Values estimated by a neural network for known or invented materials (not first-principles results)

| formula | space group | method | remark | result |
|---|---|---|---|---|
| amorphous Te68Co22Al10 oxide | - | ML-r2SCAN | a learned potential made the glass | εs 17.4 |
| La3BiSb2Pd3 | P21/m | ML-r2SCAN | - | B0 80 GPa |